Surrogate-model predictions

Q: What does ML-estimated HSE06 give for the nearest-neighbour configuration of Si occupying one Mo site and a vacant S site in 2H-MoS2?
A: The binding energy with the Fermi level at the conduction band's bottom is -0.18 eV.

Task: estimate the estimated HSE06 result for the Ga monovacancy with one Cu atom in an interstitial position as its nearest neighbour in zinc-blende GaSb.
Answer: charge-conserving binding energy for v_Ga(-2) + Cu_i(+1) → v_Ga–Cu_i(-1) 0.91 eV

Task: estimate the surrogate HSE06 result for Te on O's site next to interstitial H in HfZrO4 (Pc) (an ordered alloy) (remark: shallow levels aren't counted).
Answer: transition level for +7/+5 relative to the VBM 0.78 eV

Task: estimate the ML-estimated HSE06 result for the Cd_In-Sc_In pair in ZB InP.
Answer: neutral complex dissociation energy 0.01 eV

Task: estimate the estimated HSE06 result for the Al_Y-Ti_Y complex in C-type Y2O3.
Answer: neutral complex dissociation energy 0.29 eV

Task: estimate the ML-r2SCAN result for Ge_i with charge +1 in CdTe (F-43m) (zinc-blende).
Answer: migration barrier 0.65 eV

Task: estimate the ML-predicted HSE06 result for Ca on Ti's site next to Mo on Ti's site in anatase TiO2 (I41/amd).
Answer: association energy for Ca_Ti(-2) + Mo_Ti(+2) → Ca_Ti–Mo_Ti(0) 0.49 eV

Q: What does ML-predicted HSE06 give for the 1NN complex of the C_Te substitutional defect with the Ge-on-Zn substitution in cubic ZnTe?
A: The binding energy (positive if they attract) (C_Te(-2) + Ge_Zn(+2) → C_Te–Ge_Zn(0)) is 1.64 eV.

Q: What does ML-estimated HSE06 give for the H_Si-F_i pair in c-Si?
A: The energy released by the reaction H_Si(-1) + F_i(+1) → H_Si–F_i(0) is 1.42 eV.

Q: What does ML-HSE06 give for C(i) [-2] in Cu2O (cuprite)?
A: The migration energy is 1.36 eV.

Task: estimate the ML-estimated r2SCAN result for mobile interstitial Fe, q = +3 in Si3N4 (β-phase).
Answer: migration barrier 0.35 eV

Task: estimate the ML-estimated HSE06 result for a single Ca atom replacing Ge adjacent to Mn at an interstitial site in SiGe, ordered as zinc blende (the real alloy is random) (remark: shallow levels aren't counted).
Answer: thermodynamic charge transition level (+1/0) from the valence band 0.27 eV

Task: estimate the ML-estimated HSE06 result for a nearest-neighbor pair of a Fe interstitial and a missing Si atom in HfSiO4 (I41/amd) (remark: shallow levels aren't counted).
Answer: -2/-3 level, VBM-referenced 4.01 eV

Task: estimate the ML-predicted HSE06 result for a vacancy of Ga next to interstitial Cu in β-Ga2O3.
Answer: fixed-charge binding energy (q = -2) 2.91 eV

Q: What does surrogate HSE06 give for Ge on C's site next to Mg on Si's site in 4H-SiC?
A: The binding energy (positive if they attract) (Ge_C(+1) + Mg_Si(+1) → Ge_C–Mg_Si(+2)) is 1.43 eV.

Task: estimate the ML-predicted HSE06 result for the In_Al-Li_i pair in zinc-blende AlAs (F-43m).
Answer: binding energy (positive if they attract) (Fermi level at mid-gap) 0.08 eV